a Cr3Pd/amorphous ZrO2 gate stack, with 4.5 interfacial O atoms per nm² was studied in ML-DFT-r2SCAN (remark: a learned potential made the glass; this method failed a lab check), where its metal gate effective work function equals 4.43 eV.